# Neural-network predictions for materials that may not exist (not calculations)

ML-r²SCAN run on non-crystalline W-Fe-Al (38 at.% Fe and 4 at.% Al, balance W) (remark: a learned potential made the glass) finished: ΔEf = 0.35 eV per atom
ML-r²SCAN+rVV10 run on amorphous Mg53Si35Al12 oxide (remark: a learned potential made the glass) finished: ΔEf = -3.02 eV per atom
ML-r²SCAN run on amorphous Ta63Ti19Zr18 (remark: a learned potential made the glass) finished: ΔEf = 0.17 eV per atom
ML-r²SCAN+rVV10 run on silicon magnesium lanthanum oxide glass (Si0.62Mg0.28La0.1O1.67) (remark: a learned potential made the glass) finished: ΔEf = -3.07 eV per atom
ML-r²SCAN+rVV10 run on C-Si-N-O glass (36 at.% Si, 7 at.% N and 6 at.% O, balance C, 2.547 g/cc) (remark: a learned potential made the glass) finished: ΔEf = -0.01 eV per atom
ML-r²SCAN+rVV10 run on Se-Ge-Sb glass (27 at.% Ge and 18 at.% Sb, balance Se) (remark: a learned potential made the glass) finished: ΔEf = -0.15 eV per atom
ML-r²SCAN run on non-crystalline Zr-Cu-Nb-Ta (28 at.% Cu, 15 at.% Nb and 14 at.% Ta, balance Zr) (remark: a learned potential made the glass) finished: ΔEf = 0.09 eV per atom
ML-r²SCAN+rVV10 run on zirconium hafnium aluminum oxide glass (Zr0.58Hf0.23Al0.19O1.905) (remark: a learned potential made the glass) finished: ΔEf = -3.60 eV per atom